Estimated by a model fitted to DFT

Within ML-estimated HSE06, diffusing Ba interstitials [+2] in α-quartz SiO2 is found to have an energy barrier for diffusion (excluding formation) of 0.49 eV. Interstitial Ni as a nearest neighbour of Cu on the Zr sublattice in monoclinic ZrO2 was studied in ML-HSE06 (remark: shallow levels aren't counted), where its transition level above valence band (+2/+1) equals 0.95 eV. Within surrogate HSE06, substitutional C on the Si site immediately neighbouring Te substituting for Si in 4H-SiC is found to have a pair binding energy for a Fermi level at mid-gap of 0.18 eV. A single Hf atom replacing Ga as a nearest neighbour of one F atom in place of a host N atom in wurtzite GaN (P63mc) was studied in surrogate HSE06, where its E_B (neutral) equals 0.52 eV. A complex of silver replacing a silicon atom and tellurium at a silicon site in diamond cubic Si was studied in ML-estimated HSE06, where its energy gain upon Ag_Si(0) + Te_Si(+1) → Ag_Si–Te_Si(+1) equals 1.68 eV. Within ML-estimated HSE06, a nearest-neighbor pair of a Sr_Hf substitution and Al in place of one Hf atom in ferroelectric orthorhombic HfO2 (remark: shallow levels aren't counted) is found to have a 0/-1 charge-state transition energy above the VBM of 0.97 eV. Within ML-estimated HSE06, the nearest-neighbour configuration of a single N interstitial and a single Ca atom replacing Al in sapphire (Al2O3) is found to have a binding energy of the neutral pair of 2.71 eV. The F_P substitutional defect adjacent to a single P vacancy in zinc-blende InP (F-43m) was studied in ML-estimated HSE06 (remark: shallow levels aren't counted), where its transition level above valence band (+3/+2) equals 0.47 eV. Within ML-predicted HSE06, Br in place of one O atom paired with Mg replacing a Ga atom in InGaZnO4 (P2/m) (an ordered alloy) is found to have a charge-conserving binding energy for Br_O(+1) + Mg_Ga(0) → Br_O–Mg_Ga(+1) of 0.86 eV. Within ML-HSE06, substitutional Li on the Ge sublattice next to Mg replacing a Ge atom in rutile GeO2 (P42/mnm) (remark: shallow levels aren't counted) is found to have a -4/-5 level below the conduction band minimum of 0.71 eV. Within surrogate HSE06, substitutional Ge on the Zr site and substitutional Sr on the Hf site on neighbouring sites in Hf0.5Zr0.5O2 in hafnia's polar orthorhombic form, with Hf and Zr in alternate (001) planes is found to have a binding energy (positive if they attract) (Fermi level at mid-gap) of 0.49 eV. A complex of the Te-on-Ge substitution and substitutional Sn on the Ge site at nearest-neighbour separation in diamond-cubic Ge (Fd-3m) was studied in estimated HSE06, where its binding energy at E_F = the valence band's top equals 0.06 eV.